ScGa7N8 [Cm], Zr on Sc's site by ML-HSE06 (remark: further charges may be stable) -> (+1/0) level relative to the valence band maximum 3.38 eV
Al4TiO8 [C2/m], Nb on Ti's site by ML-r²SCAN with HSE06 band edges (remark: further charges may be stable) -> (+1/0) level relative to the valence band maximum 3.28 eV